Properties predicted by machine learning for materials that may not exist (not first-principles results)

[ML-r2SCAN+rVV10] I4/mmm SnF4(001) on Pnma Ca2Si(100) (remark: this method failed a lab check): interface separation energy = 2.67 J m-2
[ML-r2SCAN+rVV10] tetragonal Hf₃Ge₂(111) on an orthorhombic GeS(001) substrate, coincidence cell 3 (remark: this method failed a lab check): interface separation energy = 2.20 J m-2
[ML-r2SCAN+rVV10] cubic CrN(100) on a rhombohedral B₁₃C₂(011̄2) substrate, coincidence cell 3 (remark: this method failed a lab check): interface separation energy = 2.74 J m-2
[ML-r2SCAN+rVV10] fcc Ag(111) on a tetragonal BaSe₃(100) substrate (remark: this method failed a lab check): interface separation energy = 1.00 J m-2
[ML-r2SCAN+rVV10] rutile IrO₂(101) on a 1:2 ordered perovskite Ba₃MgNb₂O₉(011̄1) substrate (remark: this method failed a lab check): interface separation energy = 1.88 J m-2
[ML-r2SCAN+rVV10] rhombohedral MoS₂(0001) on a cubic Si(111) substrate (remark: this method failed a lab check): interface separation energy = 0.79 J m-2
[ML-r2SCAN+rVV10] hexagonal NiSb(101̄1) on a rhombohedral Cs₂O(0001) substrate (remark: this method failed a lab check): interface separation energy = 0.54 J m-2
[ML-r2SCAN+rVV10] cubic HfO₂(110) on an orthorhombic Pb₃O₄(100) substrate (remark: this method failed a lab check): interface separation energy = 1.30 J m-2
[ML-r2SCAN+rVV10] orthorhombic SrZrO₃(001) on a tetragonal SrS₂(112) substrate (remark: this method failed a lab check): interface separation energy = 1.23 J m-2
[ML-r2SCAN+rVV10] Pnma CaMnO3(010) on I4/mmm Ca4P2O(001) (remark: this method failed a lab check): interface separation energy = 2.60 J m-2
[ML-r2SCAN+rVV10] hexagonal TaS₂(0001) on a SiC(110) [F4̄3m] substrate (remark: this method failed a lab check): interface separation energy = 0.80 J m-2
[ML-r2SCAN+rVV10] rhombohedral NaHoS₂(101̄4) on a cubic Li₂AgSb(110) substrate (remark: this method failed a lab check): interface separation energy = 0.63 J m-2
[ML-r2SCAN+rVV10] cubic ScS(100) on a trigonal Pd₃P₂S₈(0001) substrate (remark: this method failed a lab check): interface separation energy = 0.72 J m-2
[ML-r2SCAN+rVV10] R-3 CaSnO3(0001) on P3221 SiO2(10-10), fit 3 (remark: this method failed a lab check): interface separation energy = 2.07 J m-2
[ML-r2SCAN+rVV10] monoclinic MgWO₄(010) on a cubic BaSnO₃(100) substrate (remark: this method failed a lab check): interface separation energy = 1.40 J m-2
[ML-r2SCAN+rVV10] Fddd TiSi2(111) on Fm-3m Rh(100) (remark: this method failed a lab check): interface separation energy = 5.07 J m-2
[ML-r2SCAN+rVV10] cubic Co₂MnSi(110) on a B2 HoRh(110) substrate (remark: this method failed a lab check): interface separation energy = 3.46 J m-2
[ML-r2SCAN+rVV10] Pnma ScAlO3(100) on I-42d MgSiAs2(001), fit 2 (remark: this method failed a lab check): interface separation energy = 1.17 J m-2
[ML-r2SCAN+rVV10] hexagonal Li₃P(101̄0) on a cubic K₂Se(111) substrate (remark: this method failed a lab check): interface separation energy = 0.49 J m-2
[ML-r2SCAN+rVV10] Fd-3m La2Hf2O7(110) on R-3m RbYS2(0001) (remark: this method failed a lab check): interface separation energy = 0.58 J m-2
[ML-r2SCAN+rVV10] monoclinic Ta₂O₅(110) on a cubic LaSb(100) substrate (remark: this method failed a lab check): interface separation energy = 1.02 J m-2
[ML-r2SCAN+rVV10] cubic AgCl(110) on a hexagonal MoS₂(0001) substrate (remark: this method failed a lab check): interface separation energy = 0.39 J m-2
[ML-r2SCAN+rVV10] P4/nmm Ba2OTe(001) on F-43m ScAuSn(110) (remark: this method failed a lab check): interface separation energy = 0.69 J m-2
[ML-r2SCAN+rVV10] rock-salt MgO(100) on a fcc Cu(110) substrate, coincidence cell 4 (remark: this method failed a lab check): interface separation energy = 1.03 J m-2